Estimates from a network trained on simulations for materials that may not exist.

* Au3AlRh2 in P4/mmm: ML-r²SCAN incompressibility 184 GPa
* ZrNi2Ga on c-BN(110): ML-r2SCAN with HSE06 band edges (remark: this method failed a lab check) n-type SBH 2.83 eV
* VAgRb2S4 in Pna2_1: ML-r2SCAN+rVV10 hole effective mass 2.18 m_0
* Ta(110) deposited on SnO2(100) (rutile type): ML-r2SCAN+rVV10 (remark: this method failed a lab check) work of separation W_sep 4.48 J/m2
* Hf2Pd/6H-SiC(000-1): ML-r2SCAN with HSE06 band edges (remark: this method failed a lab check) n-type SBH 0.76 eV
* TiNb2Cu in P4/nmm, (100) surface: ML-r²SCAN surface energy 2.25 J/m2
* In2AsP in I-42d, Sn_In, in the growth that favours it most: ML-r2SCAN+rVV10 with HSE06 band edges (remark: further charges may be stable) midgap formation energy -0.14 eV
* NaEu(SeO4)2 in P21/m: ML-r²SCAN hole effective mass 8.8 m_0
* In0.5625Al0.1875Ga0.25As0.5P0.5–Al0.1875In0.8125Sb heterointerface, coherently strained to (001)-oriented AlAs0.9375Sb0.0625: ML-HSE06 + SOC (remark: this method failed a lab check) conduction band offset E_c(In0.8125Al0.1875Sb) − E_c(In0.5625Al0.1875Ga0.25As0.5P0.5) -0.08 eV
* Ga0.1875In0.8125P–Al0.875In0.125Sb heterointerface, coherently strained to (001)-oriented InP: ML-HSE06 + SOC (remark: this method failed a lab check) conduction band offset E_c(In0.125Al0.875Sb) − E_c(In0.8125Ga0.1875P) 0.51 eV
* crystalline WN gate on a-HfSiO4: ML-r²SCAN (remark: a learned potential made the glass; this method failed a lab check) effective work function (EWF) 4.51 eV
* Sc2Si2O7 (scandium disilicate) in Fd-3m: ML-r²SCAN ε_∞ 4.14
* F-43m InSb(110) deposited on F-43m YNiSb(110): ML-r2SCAN+rVV10 with HSE06 band edges valence band offset E_v(InSb) − E_v(YNiSb) -0.37 eV
* Ba2MgSb2 in Amm2, Sb vacancy: ML-HSE (remark: further charges may be stable) trap level E_t − E_v (+/0) 1.07 eV
* In0.25Al0.0625Ga0.6875As0.5P0.5–In0.4375Ga0.5625As0.4375Sb0.5625 heterointerface, coherently strained to (001)-oriented In0.375Ga0.625P: ML-HSE06 + SOC (remark: this method failed a lab check) conduction band offset E_c(In0.4375Ga0.5625As0.4375Sb0.5625) − E_c(In0.25Al0.0625Ga0.6875As0.5P0.5) -0.31 eV
* RuInBa2O6 in P2/c: ML-r²SCAN hole effective mass 4.0 m_0